# Estimates from a network trained on simulations for possibly hypothetical materials

- CdHf2O12SnTa2 (space group C2/m, No. 12), at 300 K: ML-r2SCAN κ_lat without phonon-isotope scattering 3.7 W m⁻¹ K⁻¹
- C14H10N2O (space group P-1, No. 2), at 300 K: ML-r2SCAN κ_lat without phonon-isotope scattering 1.86 W m⁻¹ K⁻¹
- defect chalcopyrite magnesium gallium selenide: ML-r2SCAN r2SCAN-BTE orientationally averaged lattice thermal conductivity at 300 K in the isotopically pure limit 6.9 W m⁻¹ K⁻¹
- Al2ZnCdTe5 (space group P1), at 300 K: ML-r2SCAN+rVV10 κ_lat without phonon-isotope scattering 3.9 W m⁻¹ K⁻¹